Estimates for ideal, clean interfaces

Crystal	Method	Remark	Result
tetragonal YSi2 (001)/orthorhombic Pb2OClF (010)	ML-predicted r2SCAN+rVV10	this method failed a lab check: work of separation	work of separation per unit area 0.65 J/m2
bcc Na (110)/cubic Sr3SnO (110)	ML-predicted r2SCAN+rVV10	-	work of separation per unit area 0.48 J/m2
P63/mmc VP(10-10) on I-42d CuInTe2(001)	ML-predicted r2SCAN+rVV10	this method failed a lab check: work of separation	work of separation per unit area 1.59 J/m2
trigonal HfSe2 (0001)/orthorhombic Ca3SiO (110)	ML-predicted r2SCAN+rVV10	-	work of separation per unit area 0.9 J/m2
WC-type MoP (10-10)/cubic SiC2N4 (110)	ML-predicted r2SCAN+rVV10	this method failed a lab check: work of separation	work of separation per unit area 0.53 J/m2
hexagonal Be (0001)/trigonal Ta2C (10-10)	ML-predicted r2SCAN+rVV10	-	work of separation per unit area 4.52 J/m2
antifluorite Ir2P (110)/oP10-CrB4 (100)	ML-predicted r2SCAN+rVV10	-	work of separation per unit area 4.31 J/m2
hexagonal MnBi (10-10)/hexagonal TlInS2 (0001)	ML-predicted r2SCAN+rVV10	this method failed a lab check: work of separation	work of separation per unit area 0.47 J/m2
hexagonal HfB2 (0001)/L12 ThRh3 (100)	ML-predicted r2SCAN+rVV10	-	work of separation per unit area 6.12 J/m2
CuAu (101) coating on GeO2 (100) (rutile structure)	ML-predicted r2SCAN+rVV10	this method failed a lab check: a work of adhesion's change between two substrates	interface separation energy 0.62 J/m2
delafossite CuCrO2 (1-102)/β-ThCl4 (001)	ML-predicted r2SCAN+rVV10	-	work of separation per unit area 0.76 J/m2
orthorhombic Pd3Te2 (010)/orthorhombic CuTe (001)	ML-predicted r2SCAN+rVV10	-	work of separation per unit area 0.71 J/m2
orthorhombic Mg2SiO4 (100)/orthorhombic Ca2Si (100)	ML-predicted r2SCAN+rVV10	-	work of separation per unit area 1.38 J/m2
tetragonal Hf2Si (101)/hexagonal Zn (10-10)	ML-predicted r2SCAN+rVV10	-	work of separation per unit area 2.85 J/m2
cubic Cs2PbCl6 (110)/cubic PbSe (110)	ML-predicted r2SCAN+rVV10	-	work of separation per unit area 0.68 J/m2
P-3m1 ZrTe2(0001) on I4/m Nb5Se4(110)	ML-predicted r2SCAN+rVV10	-	work of separation per unit area 0.51 J/m2